{"formula": "HgPo2O2(BO3)2", "sg": "Pca21", "xc": "ML-r2SCAN", "electronic part of the relative permittivity (εel)": 4.84}